These calculated values have been blurred a little, so none is exact

wurtzite AlN, one H atom in an interstitial position and Be substituting for Al side by side
functional: approximate HSE06
binding energy for E_F pinned at the conduction band's bottom: -0.49 eV

α-quartz SiO2, substitutional F on the O sublattice beside a F atom occupying an O site
functional: approximate HSE06
binding energy when E_F lies at the valence band's top: -0.65 eV